Estimated by a model fitted to DFT

{"compound": "orthorhombic AlTaO₄ (010) covered by cubic RhSi (100)", "method": "ML-estimated r2SCAN+rVV10", "remark": "this method failed a lab check: work of separation", "work of separation [J/m²]": 1.47}
{"compound": "cubic NaCl (100) covered by rock-salt TbTe (100)", "method": "ML-estimated r2SCAN+rVV10", "remark": "this method failed a lab check: work of separation", "work of separation [J/m²]": 0.23}
{"compound": "Im-3m Nb(110) on P21 Te2O5(100)", "method": "ML-estimated r2SCAN+rVV10", "remark": "this method failed a lab check: work of separation", "work of separation [J/m²]": 4.53}
{"compound": "I4/mmm In(101) on Fm-3m GeTe(110)", "method": "ML-estimated r2SCAN+rVV10", "remark": "this method failed a lab check: work of separation", "work of separation [J/m²]": 0.67}
{"compound": "TiN (001) coating on SiC (112̄0) (4H structure)", "method": "ML-estimated r2SCAN+rVV10", "remark": "this method failed its lab check", "work of separation [J/m²]": 2.15}
{"compound": "trigonal SrSb₂O₆ (101̄2) covered by cubic CaO (100)", "method": "ML-estimated r2SCAN+rVV10", "work of separation [J/m²]": 0.91}
{"compound": "Pd(111) on KCl(001) (rock salt structure)", "method": "ML-estimated r2SCAN+rVV10", "remark": "this method failed a lab check: a work of adhesion's change between two substrates", "work of separation [J/m²]": 0.53}
{"compound": "orthorhombic CaTi₂O₄ (001) covered by trigonal Ti₆O (101̄0)", "method": "ML-estimated r2SCAN+rVV10", "work of separation [J/m²]": 3.08}
{"compound": "cubic Li₂Te (111) covered by trigonal Ni₂In₃ (0001)", "method": "ML-estimated r2SCAN+rVV10", "remark": "this method failed a lab check: work of separation", "work of separation [J/m²]": 0.85}
{"compound": "fcc Cu (111) covered by tetragonal CoGa₃ (001)", "method": "ML-estimated r2SCAN+rVV10", "work of separation [J/m²]": 2.85}
{"compound": "Fm-3m ScSb(100) on I4/mmm Ca2ZnN2(001)", "method": "ML-estimated r2SCAN+rVV10", "remark": "this method failed a lab check: work of separation", "work of separation [J/m²]": 0.72}
{"compound": "Cmcm Zr3AlN(010) on Im-3m Mo(100)", "method": "ML-estimated r2SCAN+rVV10", "work of separation [J/m²]": 4.58}
{"compound": "L10 MnPt (101) covered by bcc Nb (110)", "method": "ML-estimated r2SCAN+rVV10", "work of separation [J/m²]": 4.1}
{"compound": "orthorhombic Rb₂S₅ (001) covered by rhombohedral NaLuS₂ (0001)", "method": "ML-estimated r2SCAN+rVV10", "work of separation [J/m²]": 0.49}
{"compound": "I4/mcm CuAl2(110) on Im-3m W(110)", "method": "ML-estimated r2SCAN+rVV10", "work of separation [J/m²]": 4.15}
{"compound": "C15 HfMo₂ (100) covered by hexagonal Zr₅Ge₃ (101̄0)", "method": "ML-estimated r2SCAN+rVV10", "work of separation [J/m²]": 4.02}